The numbers that follow are not calculations or measurements: all are machine-learned estimates of what the specified method would give. Some random noise has been added.

Applied to B substituting for Si adjacent to an Al interstitial in zinc-blende SiGe (chemically ordered alloy), surrogate HSE06 hybrid DFT gives the pairing energy (positive if bound) for neutral defects as 1.46 eV.
Entry for the B_i defect at the buried interface of Sb (arsenic type)-covered Si(001) (remark: an idealized interface): surrogate r2SCAN meta-GGA segregation energy per dopant atom = -2.3 eV.
What does surrogate HSE06 hybrid DFT give for the binding energy Eb (neutral pair from neutral constituents, positive means attraction) of a Hf_Sn-La_Sn pair in tetragonal SnO? about 0.3 eV.
The predicted association energy for neutral defects (isolated defects minus complex) for a hydrogen-on-oxygen substitution next to zirconium in an interstitial position in B1 MgO, using surrogate HSE06 hybrid DFT, is about 4.0 eV.
This section concerns the Mg/Si(110) heterointerface hosting a single Ge atom replacing Si (remark: an idealized interface), whose interfacial segregation energy in surrogate r2SCAN meta-GGA is about -0.1 eV.
Method: surrogate r2SCAN meta-GGA; property: segregation energy (energy change on moving the dopant from inside the semiconductor to its most stable interface site); structure: substitutional As on the Si site at the boundary between SiGe(110) and a film of Pt3Si (remark: an idealized interface); value: about -1.06 eV.
For the impurity-modified work of separation for a film of Ir(111) on ZnAl2O4(001) with 3.1 atoms of F per square nanometre at the interface (remark: this method failed a lab check: a work of adhesion's change between two substrates), the surrogate r2SCAN+rVV10 value is about 0.89 J m⁻².
Evaluating the binding energy (positive if they attract) (between neutral defects) for a Sn-for-Si substitution neighboring a vacancy on the C sublattice (Sn_Si–V_C) in 4H-SiC (P6_3mc, no. 186) with surrogate HSE06 hybrid DFT gives about 1.85 eV.
Based on surrogate r2SCAN meta-GGA, the dopant segregation energy for the Mg-on-Si substitution at the interface of Ta2Si on Si(001) (remark: an idealized interface) is estimated at -2.8 eV.
The surrogate r2SCAN meta-GGA functional places the segregation energy (energy change on moving the dopant from inside the semiconductor to its most stable interface site) for the O_i defect at the interface between WGe2 and Si(111) (remark: an idealized interface) at about -0.2 eV.
The entry for a vacancy of In next to interstitial Co in bixbyite In2O3 (Ia-3) records the surrogate HSE06 hybrid DFT binding energy (positive if they attract) (between neutral defects) as about 8.2 eV.
For the interstitial binding energy (relative to the existing neutral cluster and a distant neutral interstitial, positive if bound) of the complex formed when an interstitial W atom joins a vacancy whose nearest neighbours include one Te in diamond-cubic Ge (#227), surrogate HSE06 hybrid DFT yields 2.48 eV.
For a pair made of interstitial Mn and the O self-interstitial in MgO (Fm$\bar{3}$m), surrogate HSE06 hybrid DFT gives the pair binding energy (neutral defects, positive = bound) as 5.9 eV.
Applied to indium at the germanium position neighboring niobium at the silicon position in zinc blende Si0.5Ge0.5 (atomically ordered alloy), surrogate HSE06 hybrid DFT gives the binding energy (positive if they attract) (between neutral defects) as 0.7 eV.
In the case of a film of Cr(110) on TiN(110) with a sheet density of 5.3e14 Mn atoms per cm² at the interface (remark: this method has passed no lab check, and failed one on pairs that react), the interfacial work of separation (both surfaces relaxed, impurity retained by the one that binds it more strongly) from surrogate r2SCAN+rVV10 is 4.5 J m⁻².
The short answer is that the surrogate HSE06 hybrid DFT complex binding energy (isolated defects minus complex) for neutral pair from neutral constituents for Cr on N's site next to Se on O's site in Si2N2O (Cmc21) is about 0.6 eV.
Density functional theory with surrogate r2SCAN meta-GGA puts the interfacial dopant segregation energy for the Nb_i defect where HfGe meets Si(110) (remark: an idealized interface) at about -2.7 eV.
